Estimates from a network trained on simulations for possibly hypothetical materials (not first-principles results).

[ML-r2SCAN+rVV10] 35B2O3–38BaO–10.9Sc2O3–16.1SiO2 glass (mol%) (remark: a learned potential made the glass): mean bond length = 2.155 Å
[ML-r2SCAN+rVV10] amorphous C58H42 at 1.787 g/cm³ (remark: a learned potential made the glass): mean bond length = 1.455 Å